ML-r2SCAN+rVV10 gives Y<sub>2</sub>Sb<sub>2</sub>Te<sub>3</sub>Se<sub>3</sub> (space group R3m) (absolute temperature 300 K) an isotopically pure κ<sub>ph</sub> of 2.1 W/(m·K).
ML-r²SCAN predicts that magnesium scandium sulfide (space group P2/m) has a Tr(κ<sub>L</sub>)/3 of the isotopically pure material at 300 K (BTE, r2SCAN functional) of 6 W/(m·K).
ML-r2SCAN+rVV10 predicts that NbS<sub>4</sub> (space group C2/c) (absolute temperature 300 K) has an isotopically pure κ<sub>ph</sub> of 6 W/(m·K).
ML-r2SCAN+rVV10 gives Ca<sub>2</sub>AlSbTe<sub>5</sub> (space group Cmc2<sub>1</sub>) (absolute temperature 300 K) an isotopically pure κ<sub>ph</sub> of 0.8 W/(m·K).
ML-r²SCAN gives Li2In2Cu2S5 (space group I-42d) a Tr(κ<sub>L</sub>)/3 of the isotopically pure material at 300 K (BTE, r2SCAN functional) of 5 W/(m·K).
ML-r²SCAN gives Zn<sub>3</sub>MoO<sub>6</sub> (space group P31m) a Tr(κ<sub>L</sub>)/3 of the isotopically pure material at 300 K (BTE, r2SCAN functional) of 2.1 W/(m·K).
ML-r²SCAN predicts that Tb<sub>2</sub>Dy<sub>3</sub>Tl<sub>5</sub>Se<sub>10</sub> (space group P1) (temperature: 300) has a Tr(κ<sub>L</sub>)/3 of the isotopically pure material at 300 K (BTE, r2SCAN functional) of 0.7 W/(m·K).
ML-r2SCAN+rVV10 gives CuSeO3 (space group P-1) a Tr(κ<sub>L</sub>)/3 of the isotopically pure material at 300 K (BTE, r2SCAN functional) of 4 W/(m·K).
ML-r²SCAN gives TmTa<sub>3</sub>O<sub>9</sub> (space group P2<sub>1</sub>/m) a Tr(κ<sub>L</sub>)/3 of the isotopically pure material at 300 K (BTE, r2SCAN functional) of 6 W/(m·K).
ML-r²SCAN predicts that Bi<sub>2</sub>P<sub>3</sub>N<sub>7</sub> (space group P-42<sub>1</sub>m) (temperature: 300) has a Tr(κ<sub>L</sub>)/3 of the isotopically pure material at 300 K (BTE, r2SCAN functional) of 3.0 W/(m·K).
ML-r²SCAN predicts that ScInGeSO<sub>4</sub> (space group Pbcm) (absolute temperature 300 K) has an isotopically pure κ<sub>ph</sub> of 5 W/(m·K).
ML-r2SCAN+rVV10 predicts that Na4CdOF4 (space group I4/mmm) (temperature: 300) has a Tr(κ<sub>L</sub>)/3 of the isotopically pure material at 300 K (BTE, r2SCAN functional) of 5 W/(m·K).